Estimated by a model fitted to DFT

We ran ML-predicted r2SCAN+rVV10 on cubic NbN(100) covered by tetragonal Ni3P(110) and found that its work of separation is 2.36 J/m².

We ran ML-predicted r2SCAN+rVV10 on orthorhombic RuGa2(001) covered by rhombohedral Y2C(0001) (remark: this method failed a lab check: work of separation) and found that its work of separation is 3.07 J/m².

When tetragonal ZrO2(100) covered by cubic MgPd(110) is calculated with ML-predicted r2SCAN+rVV10 (remark: this method failed a lab check: work of separation), the work of separation is 1.29 J/m².

When cubic Ca(100) covered by orthorhombic MoP2(111) is calculated with ML-predicted r2SCAN+rVV10, the work of separation is 2.1 J/m².

When cubic Si(111) covered by hexagonal La(0001) is calculated with ML-predicted r2SCAN+rVV10 (remark: this method failed a lab check: work of separation), the work of separation is 3.35 J/m².

We ran ML-predicted r2SCAN+rVV10 on trigonal PdTe2(0001) covered by hexagonal Sc5Si3(0001) and found that its work of separation is 2.37 J/m².

When cubic La(100) covered by rhombohedral Bi(01-12) is calculated with ML-predicted r2SCAN+rVV10, the work of separation is 2.29 J/m².

When hexagonal C(0001) covered by cubic TiTc(100) is calculated with ML-predicted r2SCAN+rVV10, the work of separation is 1.66 J/m².

When Pb(001) on Li-ended LiAlO2(101) (γ-LiAlO2 structure) is calculated with ML-predicted r2SCAN+rVV10 (remark: this method failed a lab check: a work of adhesion's change between two substrates), the work of separation is 0.35 J/m².

When tetragonal TiAl3(112) covered by tetragonal Pt3Ge(112) is calculated with ML-predicted r2SCAN+rVV10, the work of separation is 4 J/m².

We ran ML-predicted r2SCAN+rVV10 on Pm-3m TmTl(111) on Im-3m Ta(111) and found that its work of separation is 2.93 J/m².

We ran ML-predicted r2SCAN+rVV10 on 4H SiC(10-10) on Fm-3m PbS(100) and found that its work of separation is 1.79 J/m².